Machine-learning estimates, not calculations

crystal, method, remark, work per unit area to separate the interface into two free surfaces [J/m2]
cubic carbon(110) with a TbHg(100) overlayer, estimated r2SCAN+rVV10, this method failed a lab check: work of separation, 4.4
YbHg(100) with a nickel carbide (10-14) overlayer, estimated r2SCAN+rVV10, -, 3.5
Fd-3m LaPt2(100) on Fm-3m Rh(100), estimated r2SCAN+rVV10, -, 4
Hf3Al3C5(0001) with a NbRu(110) overlayer, estimated r2SCAN+rVV10, -, 3.6